# Surrogate-model predictions for materials that may not exist

ML-r2SCAN+rVV10 run on Cs2Rb2Mg3Br5Cl5 in P1 finished: mean sound speed = 1.75 km/s
ML-HSE06 run on Ba2P4Te3S18 in C2/c finished: estimated least direct gap with spin-orbit coupling = 2.57 eV
ML-r2SCAN run on Fe6GaTe2 in Cmcm finished: lowest plasma frequency = 1.80 eV
ML-r2SCAN shifted to the HSE06 gap run on MgAl2TiO6 in R3 finished: refractive index at 589 nm = 1.97
ML-r2SCAN run on Ir9InBi2 in P4/mmm finished: width of hyperbolic range = 0.000 eV
ML-r2SCAN run on CaIn3Fe16Ge2Ir in P4/mmm finished: reflectance (dip in reflectance) = 48.9 %
ML-r2SCAN+rVV10 run on C14H9PdNO5 in P21, (021) facet, from the bulk band edges finished: electron affinity = 3.91 eV
ML-r2SCAN shifted to the HSE06 gap run on Rb2NpO2F4 in C2/m finished: birefringence at 589 nm = 0.146
ML-r2SCAN run on RbZr4VN6 in I-4m2 finished: cohesive energy = 6.30 eV/atom
ML-r2SCAN+U run on MgDyCrO4 in Imma, (103) surface, from the bulk band edges (remark: 4f levels left out) finished: electron affinity = 1.89 eV
ML-r2SCAN+rVV10 run on LaNiRhGa in F-43m finished: lead of parallel spins over the best other order = 0 meV per magnetic atom
ML-r2SCAN run on Ti3Ta4P8 in Cmmm finished: estimated band gap with spin-orbit coupling = 0.00 eV